Estimates from a network trained on simulations for materials that may not exist:

According to ML-DFT (r2SCAN), the Ca-Sr-Ag-In compound CaSr2Ag3In3 in Amm2 has a Debye temperature TD of 184 K.
At the ML-HSE06 + SOC level, the junction between AlP and Ga0.625Al0.375As, pseudomorphic on Si0.875Sn0.125(110) shows an estimated bandgap of Al0.375Ga0.625As of 1.7 eV.
At the ML-DFT (r2SCAN) level, SrGeTa2O8 in I-4 shows a cell volume per atom of 13 Å³ per atom.
At the ML-DFT (r2SCAN) level, Hf3Cu4Al4 in Immm shows an interband ε2 at 0.5 eV of 58.
According to ML-DFT (r2SCAN), Mg8Sc9Al6Zn4 in R3m has a real part ε1 of the complex permittivity for 633 nm light of -5.
According to ML-r²SCAN+rVV10, C2/m NbAs2(20-1) on Pm-3m TaIr3(111) has a ΔΦ (NbAs2 relative to TaIr3) of -0.2 eV.
According to ML-hybrid DFT (HSE06), Mn6MoO8 in I-4 has an estimated minimum direct energy gap of 1.9 eV.
At the ML-r²SCAN+U level, yttrium manganese oxide (YMnO4) in I4_1/amd shows a highest zone-centre LO frequency of 915 1/cm.
At the ML-DFT (r2SCAN) level, HfPd7 in I4/mmm shows an elastic modulus c13 of 158 GPa.
At the ML-r²SCAN+rVV10 level, potassium scandium selenide (KScSe3) in P-1 shows an electron density-of-states effective mass of 2.2 m_0.
At the ML-r²SCAN+rVV10 level, cesium gallium aluminum telluride (Cs3Ga2AlTe6) in I4/mcm shows a max. phonon frequency of 340 1/cm.
At the ML-r²SCAN with HSE06 band edges level, an O-on-P substitution in InSiP3 in Pnma (Δμ at the growth limit of lowest defect ΔHf) (remark: further charges may be stable) shows an E_f(q = -1, EF = E_VBM) of 2.6 eV.